hexagonal Ca1 Ni2 Si4 Y1 (space group P6₃/mcm) was studied in ML-DFT (r2SCAN), where its unscreened plasma frequency equals 4.4 eV.

Paired Sr-on-Ga and Ga-on-Sr antisites in hexagonal Ga1 N5 Sr6 (space group P6₃/mcm) (charge: 0) was studied in ML-DFT (r2SCAN), where its ΔE for site exchange of a nearby atom pair equals 3.6 eV.

Within ML-r²SCAN+U and r²SCAN+U+rVV10, triclinic C₄H₁₄N₂O₁₀Re₂V₂ (space group P1̄) is found to have an electronic part of the relative permittivity (εel) of 3.2.

Within ML-r²SCAN+rVV10, paired Sn-on-Zn and Zn-on-Sn antisites in rhombohedral Mg1 P1 Sb3 Sn2 Zn1 (space group R3̄c) (charge: 0) is found to have a ΔE for site exchange of a nearby atom pair of 0.6 eV.

A (111) slab of monoclinic Ag7 Al3 Y2 (space group P2/m) was studied in ML-RPBE, where its energy of adsorption of CH₃ (GGA-RPBE) equals 0.5 eV.

The (211) surface of InGa2Al2 (space group P4/mbm) was studied in ML-DFT (LDA), where its electron work function equals 4.3 eV.

Within ML-r²SCAN+rVV10, NbNi3P3 (space group P3m1) is found to have a bulk modulus B of 188 GPa.

Within ML-DFT (r2SCAN), the Re impurity in Al at T = 750 K is found to have a segregation free energy at grain boundaries (ΔF_seg) of -0.3 eV.

The (10-10) surface of CaHo3Al6Th2O18 (space group P321) was studied in ML-r²SCAN+U, where its electron work function equals 3.3 eV.

Within ML-r²SCAN+rVV10 with HSE06 band edges, P63/mcm Hf5Al3N(10-10) on C2/m MgMoO4(110) (remark: this method failed a lab check) is found to have an Ec − EF at the interface of 0.7 eV.

PdPt3S4 (space group P-1) was studied in ML-r²SCAN+rVV10, where its hole effective mass mh* equals 0.9 m0.

Sr16V7SiO32 (space group P-1) was studied in ML-r²SCAN+U, where its conduction-band effective mass equals 4 m0.

Paired Ge-on-O and O-on-Ge antisites in orthorhombic Ge1 O2 Zn1 (space group Pna2₁) (charge: 0) was studied in ML-DFT (r2SCAN), where its ΔE for site exchange of a nearby atom pair equals 5.1 eV.

Within ML-DFT-PBEsol, MnZr4Se8 (space group C2/m) is found to have a bulk modulus B of 49 GPa.

monoclinic As4 Sb2 Zn3 (space group C2/c) was studied in ML-r²SCAN+rVV10, where its bulk modulus B equals 52 GPa.

Within ML-r²SCAN+rVV10, bilayer ZnAsSe₃ (remark: this method failed a lab check) is found to have a separation work of 0.27 J/m^2.

monolayer BiOI on PdBi2 was studied in ML-r²SCAN+rVV10, where its unrelaxed W_sep equals 0.3 J/m^2.

monoclinic F4 K1 Sc1 (space group C2/m) was studied in ML-DFT (r2SCAN), where its electronic part of the relative permittivity (εel) equals 2.1.

Paired Ga-on-Ti and Ti-on-Ga antisites in orthorhombic Ga1 Ti3 (space group Pmmn) (charge: 0) was studied in ML-DFT (r2SCAN), where its ΔE for site exchange of a nearby atom pair equals 1.2 eV.

Co in dilute solid solution in A15 W was studied in ML-DFT (r2SCAN), where its solution energy relative to the elemental solute equals 0.8 eV.

Within ML-DFT (r2SCAN), a (113) slab of triclinic As4 O20 Zr3 (space group P1̄) (from the bulk band edges) is found to have an ionization potential (IP) of 7.6 eV.

orthorhombic In1 Pd3 Y4 (space group Pmm2) was studied in ML-DFT (r2SCAN), where its bulk modulus B equals 81 GPa.

crystalline Zr₃AlN₄ on top of amorphous ZrO₂ was studied in ML-DFT (r2SCAN) (remark: a learned potential made the glass), where its rigid work of separation equals 2.7 J/m^2.

tetragonal Cu1 Ga1 Mg2 Te4 (space group I4̄) (temperature: 300) was studied in ML-r²SCAN+rVV10, where its directionally averaged lattice thermal conductivity κl at 300 K for a monoisotopic composition (Peierls–Boltzmann equation, r2SCAN) equals 8 W/m·K.

Within ML-DFT (r2SCAN), SrZn2Fe4B2O12 (space group P-1) is found to have a bulk modulus B of 125 GPa.

The (110) surface of ZrFe3 (space group Pm-3m) was studied in ML-DFT (r2SCAN), where its electron work function equals 3.8 eV.

A (100) slab of orthorhombic Mo1 Ni1 O4 (space group Cmmm) (from the bulk band edges) was studied in ML-r²SCAN+U, where its ionization potential (IP) equals 7.5 eV.

Within ML-hybrid DFT (HSE06), orthorhombic Bi3 Br2 O5 Sc1 (space group Pnna) is found to have a predicted band gap of 3.1 eV.

A (212) slab of tetragonal Mg2 Si2 Y1 (space group P4/mbm) was studied in ML-DFT (r2SCAN), where its surface energy σ equals 1.1 J/m^2.

The (001) surface of CaHf2Zr2N6 (space group C2) was studied in ML-DFT (r2SCAN), where its ionization potential (IP) equals 2.1 eV.

Within ML-DFT-PBEsol, the (101) surface of BaPd (space group Cmcm) is found to have a surface energy σ of 0.6 J/m^2.

Within ML-r²SCAN+rVV10, a (101̄3) slab of hexagonal Hf1 La4 Pd1 (space group P6₃/mmc) is found to have an electron work function of 3.0 eV.